Task: estimate the ML-r2SCAN with HSE06 band edges result for V5Si3 deposited on GaN(0001) (remark: this method failed a lab check).
Answer: electron barrier 0.76 eV